Surrogate-model predictions

According to ML-r²SCAN, cobalt hopping between interstitial positions in α-quartz germanium oxide (+3 charge state) has a migration barrier of 0.47 eV.
According to surrogate HSE06, Ta(B)–Cᵢ in cubic boron nitride (remark: shallow levels aren't counted) has a (+/0) defect level above the top of the valence band of 2.87 eV.
At the ML-estimated HSE06 level, Ag on Al's site next to Ga on Al's site in wurtzite AlN in P63mc (remark: shallow levels aren't counted) shows a (0/−) defect level above the top of the valence band of 1.22 eV.
At the surrogate HSE06 level, La on Hf's site next to interstitial Cl in HfSiO4 in I41/amd shows a binding energy E_b for neutral pair from neutral constituents (> 0 is attractive) of 3.68 eV.